Values estimated by a neural network

At the ML-r²SCAN+rVV10 level, the (010) surface of CsTmCdTe3 [Cmcm] (remark: 4f levels left out) shows an ionization energy of 2.8 eV.

According to ML-DFT (r2SCAN), the (01-18) surface of Na3LiU3S8 [R-3m] has an ionization energy of 4.4 eV.

At the ML-r²SCAN+U+rVV10 level, a (011) slab of AuO2 (gold dioxide) [P21/c, #14] shows an ionization energy of 7.1 eV.

At the ML-r²SCAN+U+rVV10 level, a (11-1) slab of ZnCuAgN4 [C2/c, #15] shows an ionization energy of 4.7 eV.

At the ML-DFT (r2SCAN) level, a (201) slab of Be2GaGeSiP5 [C222, #21] shows an ionization energy of 5.6 eV.

At the ML-DFT (r2SCAN) level, a (101) slab of In2Al2Sb3As [C2, #5] shows an ionization energy of 5.0 eV.

According to ML-DFT (r2SCAN), the (101) surface of Sc(TeO3)F [P21/m] has an ionization energy of 6.7 eV.

According to ML-r²SCAN+rVV10, a (100) slab of RbLuS4 [P4/nbm, #125] has an ionization energy of 4.5 eV.

According to ML-r²SCAN+U+rVV10, a (11-1) slab of Sm2AlCrO6 [P21/c, #14] (remark: 4f levels left out) has an ionization energy of 5.3 eV.

According to ML-r²SCAN+rVV10, the (001) surface of AlSeF [Pbca] has an ionization energy of 7.3 eV.

At the ML-r²SCAN+rVV10 level, the (010) surface of FrBiO2 [C2/c] shows an ionization energy of 3.8 eV.

At the ML-DFT (r2SCAN) level, a (100) slab of Ra2ErO3Cl [P4/nmm, #129] (remark: 4f levels left out) shows an ionization energy of 4.0 eV.